Approximate values: calculated results with some random noise added.

Property: transition level above valence band (0/-1); system: the Al–Fe complex (Al(Ga)–Fe(Ga)) in GaN (gallium nitride); approximate r2SCAN value: about 2.3 eV.
The transition level above valence band (+2/0) for the Ge–Sn complex (Ge(Ga)–Sn(Ga)) in β-gallium oxide (C2/m, monoclinic) (remark: at or just beyond a band edge in HSE06), according to approximate PBE0, is 4.5 eV.
Using approximate PBE0, we find that the transition level above valence band (+3/+2) for the N–Sr complex (N(O)–Sr(La)) in rhombohedral lanthanum aluminate is about 1.5 eV.
With exchange and correlation described by approximate r2SCAN, the transition level above valence band (+3/0) for the B–C complex (B(Ga)–C(N)) in GaN (gallium nitride) (remark: B_Ga–C_N(+3) has rearranged away from the named sites) is about 0.5 eV.
In the approximate PBE0 description of the Si–Ti complex (Si(Hf)–Ti(Hf)) in baddeleyite-type hafnium oxide, the transition level above valence band (-1/-2) is about 4.6 eV.
Question: For the Mn–Sc complex (Mn(Ga)–Sc(Ga)) in GaN (gallium nitride), what is the transition level above valence band (+2/+1) in approximate r2SCAN? Answer: about 0.7 eV.
When the Si–Zr complex (Si(Y)–Zr(Y)) in cubic yttrium oxide is treated with approximate HSE06, the transition level above valence band (-1/-2) is about 5.38 eV.
With approximate r2SCAN, the transition level above valence band (+1/0) for the S–O complex (S(O)–Oᵢ) in alpha-quartz silica (P3₂21, trigonal) is 1.67 eV.
Note on the C–vacancy complex (C(Si)–V(Si)) in alpha-quartz silica (remark: C_Si–v_Si(0) may not be converged; the host may rearrange around C_Si–v_Si(-1); C_Si–v_Si can rearrange into a lower defect): transition level above valence band (0/-1) with approximate HSE06 is 3.99 eV.
For reference, the approximate PBE0 transition level above valence band (-3/-6) for N on O's site next to Si on Hf's site in HfO2 (Pca21) (remark: some electrons of N_O–Si_Hf(-3) may be the host's own; N_O–Si_Hf(-6) may not be converged; some electrons of N_O–Si_Hf(-6) may be the host's own) is 5.80 eV.
The predicted transition level above valence band (+1/0) for the Zn–Cr complex (Zn(Si)–Crᵢ) in Si (silicon), using approximate HSE06, is about 0.14 eV.
With exchange and correlation described by approximate HSE06, the transition level above valence band (0/-1) for Si on B's site next to a vacancy of B in BN (F-43m) is 2.39 eV.
Approximate r2SCAN | the N–vacancy complex (N(O)–V(O)) in alpha-alumina | transition level above valence band (+2/+1) | about 1.5 eV
